formula & space group & theory & bulk modulus B [GPa] \\
\hline
BaLa$_5$Ga$_3$ & P2$_1$/c & ML-DFT (r2SCAN) & 33.5 \\
Ti$_{12}$CdPbGe$_4$C$_6$ & P-6 & ML-DFT (r2SCAN) & 151 \\